A fitted model's guesses for real and hypothetical materials

Formula	Symmetry	Theory	Result
tetragonal Cr3Cu	P4/mmm	ML-r²SCAN	imaginary part of the dielectric constant due to interband transitions at 2 eV 24
orthorhombic CuZn3InS5	C222_1	ML-r²SCAN+rVV10 and r²SCAN	highest shear-mode piezoelectric charge coefficient 4 pC/N